Machine-learning estimates for possibly hypothetical materials (not first-principles results):

| Formula | Theory | Remark | Result |
|---|---|---|---|
| SiO2-MgO glass (molar ratio 97:3) | ML-r²SCAN | a learned potential made the glass | energy of formation -2.92 eV atom⁻¹ |
| Pbcn W2C(010)/Fd-3m Ge(100) | ML-r2SCAN+rVV10 | this method failed a lab check | work of separation per unit area 3.25 J/m2 |